Surrogate-model predictions

Pm-3m CoAl(110) on Fm-3m Cs2TeBr6(111)
functional: ML-r²SCAN+rVV10
remark: this method failed a lab check: work of separation
W_sep: 0.33 J m-2

WTe2(001) (Pmn21)/W(100) (Im-3m)
functional: ML-r²SCAN+rVV10
W_sep: 1.97 J m-2